Estimates, from a fitted model

Each compound, then its ML-estimated band gap [electron volts]
Ge2S2Sb2Se3, 1.19
Lu4Hf3O12, 5.44
K3LiGeAs2, 1.17
Ag1.4Na0.6Te, 0.87
KHo3Nb3AgO13, 3.66
ZnBi2S4, 1.37
Ge0.2C0.8, 3.61
Ca0.99Ba0.01Te, 3.86
Cs5Ti6LiSe27, 1.27
Ba3Te3ClO8, 3.71
CdCu2GeO4, 1.54
CsLu(SeO3)2, 5.01
Zn2AsCl, 2.22
Tl2Ge0.15Sn0.85As2S6, 1.74
NaIn(BrO3)4, 4.82
Bi2MnNiO6, 1.39